At the ML-r²SCAN+rVV10 on a learned potential's paths level, chromium vacancy diffusion in Cr3Cs2Te6 (C2/m) (path: the easiest) shows an activation barrier for hopping of 1.22 eV.

At the ML-r²SCAN+rVV10 level, the hexagonal Ti (0001)/hexagonal CdSe (10-10) interface (remark: this method failed a lab check) shows a work of separation (WoS) of 2.27 J/m².